Formula	Space group	System	Theory	Remark	Result
silicon carbide (111)B [F-43m] deposited on silicon carbide (111)B [F-43m], fit 3	-	-	ML-r2SCAN+rVV10	this method failed a lab check	work of separation 6.64 J/m²
BPd₆V₁₂Zn₄	No. 189	-	ML-DFT-r2SCAN	-	predicted band gap 0.00 eV
InNTiZr₂	No. 123	-	ML-DFT-r2SCAN	-	shear modulus 63 GPa
AlOF (aluminum oxyfluoride)	No. 10	-	ML-DFT-r2SCAN	without LO-TO splitting	highest zone-center phonon frequency 870 cm⁻¹
B₁₄MgMo₃Ti₃	No. 191	-	ML-r2SCAN+rVV10	-	shear modulus 210 GPa
amorphous TiO2/Al2O3-doped SiO2 (4.1 mol% TiO2 and 3.1 mol% Al2O3)	-	-	ML-DFT-r2SCAN	a learned potential made the glass	predicted gap with tail states 3.94 eV
Co (cobalt)	No. 194	Ge in dilute solid solution	ML-DFT-r2SCAN	-	heat of solution from its element -0.29 eV
CaAg2GaS4	I-42m	(102) surface	ML-vdW-DF-cx	-	work function 5.39 eV
FeReZr	No. 38	-	ML-DFT-PBEsol	-	bulk modulus 225 GPa
NiAl(110) on TiSi2(010) (C49 structure)	-	-	ML-r2SCAN+rVV10	this method failed a lab check	work of separation 2.85 J/m²
Br₄Cl₇FHf₂K₄	No. 2	-	ML-DFT-HSE06	-	predicted band gap 4.94 eV
Sr2Be3PdSi4	I41md	-	ML-DFT-r2SCAN	-	bulk modulus 85 GPa
AsO₁₄P₂VZn₄	No. 8	-	ML-DFT-HSE06	-	electronic permittivity 3.10
SrZrN₂(10-14)/silicon(111)	-	-	ML-r2SCAN+rVV10 with HSE06 band edges	-	valence offset (film less substrate) -0.68 eV
Mg₃Sb₂ (magnesium antimonide)	No. 137	Ni_{Sb} defect	ML-DFT-HSE06	further charges may be stable	transition level above valence band (0/-1) 0.44 eV
Ga₂Ni₅O₈	No. 12	-	ML-r2SCAN+U	-	shear modulus 100 GPa
Co7H10O5	P21	-	ML-r2SCAN+rVV10	-	predicted band gap 0.39 eV
Cs₂CuO₆Pu	No. 225	-	ML-DFT-r2SCAN	without LO-TO splitting	highest zone-center phonon frequency 647 cm⁻¹
CuHf on amorphous ZrO2	-	-	ML-DFT-r2SCAN	a learned potential made the glass; this method failed a lab check	effective work function 3.74 eV
a-Al₀.₃₉Hf₀.₃₆Y₀.₂₅O₁.₆₈	-	-	ML-r2SCAN+rVV10	a learned potential made the glass	formation energy -3.59 eV/atom
NiCo2Te4	Fd-3m	-	ML-r2SCAN, quasi-harmonic to first order	-	mean linear thermal expansion at 300 K by r2SCAN 11.0 10⁻⁶/K
Cr₅InS₈	No. 1	Crᵢ defect, in the growth regime where the defect forms most readily	ML-r2SCAN+rVV10 with HSE06 band edges	further charges may be stable	formation energy with Fermi level in mid gap 1.39 eV
rhodium ditelluride/1L-ZrNCl	-	-	ML-r2SCAN+rVV10	-	unrelaxed work of separation 0.22 J/m²
In₄LaZr	No. 44	-	ML-DFT-r2SCAN	-	formation energy -0.48 eV per atom
Al₂Mo₂Nb	No. 139	(001) surface	ML-DFT-r2SCAN	-	work function 3.75 eV
chromium(110)–Hf-terminated orthorhombic perovskite-structured strontium hafnate (101) interface	-	-	ML-r2SCAN+rVV10 with HSE06 band edges	-	electron barrier 2.03 eV
LaP₃Si	No. 14	O_{P} defect	ML-DFT-HSE06	further charges may be stable	transition level above valence band (0/-1) 1.22 eV
LiTiPdTl	F-43m	-	ML-DFT-HSE06	-	predicted band gap 0.84 eV
Rh₂Sn	No. 62	-	ML-DFT-r2SCAN	-	plasma frequency 2.85 eV
Al₅Br₄La₁₀	No. 140	-	ML-r2SCAN+rVV10	-	formation energy -0.94 eV per atom
amorphous Hf0.6Sc0.4O1.8 on GaSb	-	-	ML-r2SCAN with hybrid band edges	a learned potential made the glass; this method failed a lab check	electron barrier 2.31 eV
Mo₃O₁₂Sb₂	No. 14	-	ML-DFT-r2SCAN	without LO-TO splitting	highest zone-center phonon frequency 995 cm⁻¹